Formula & Method & Remark & Young's modulus [GPa] \\
\hline
a-Al$_{0.7}$Mg$_{0.3}$O$_x$N$_y$ (N/(N+O) = 0.17) & ML-r²SCAN+rVV10 & a learned potential made the glass & 153 \\
amorphous Mo67Cu24Si9 & ML-r²SCAN & a learned potential made the glass; the modulus is about 15% above a fully relaxed glass's & 165 \\
Si$_7$Ti$_{93}$ metallic glass & ML-r²SCAN & a learned potential made the glass; the modulus is about 15% above a fully relaxed glass's & 98 \\
a-Ta$_{0.87}$B$_{0.13}$O$_{2.37}$ & ML-r²SCAN+rVV10 & a learned potential made the glass & 87 \\
Cr$_8$Fe$_{73}$Zr$_{19}$ metallic glass & ML-r²SCAN & a learned potential made the glass; the modulus is about 15% above a fully relaxed glass's & 116 \\
Si$_{37}$W$_{63}$ metallic glass & ML-r²SCAN & a learned potential made the glass; the modulus is about 15% above a fully relaxed glass's & 229 \\
a-As$_{53}$S$_{47}$ & ML-r²SCAN+rVV10 & a learned potential made the glass & 16 \\
a-N$_{0.69}$Si$_{0.24}$H$_{0.07}$ (ρ = 2.577 g/cm³) & ML-r²SCAN+rVV10 & a learned potential made the glass & 203 \\
amorphous B51Ba38Al11 oxide & ML-r²SCAN+rVV10 & a learned potential made the glass & 45 \\
amorphous Cu58Y42 & ML-r²SCAN & a learned potential made the glass; the modulus is about 15% above a fully relaxed glass's & 50 \\
a-Zn$_{0.39}$Si$_{0.36}$Hf$_{0.25}$O$_{1.61}$ & ML-r²SCAN+rVV10 & a learned potential made the glass & 93 \\
amorphous In22Te44Se34 & ML-r²SCAN+rVV10 & a learned potential made the glass & 24 \\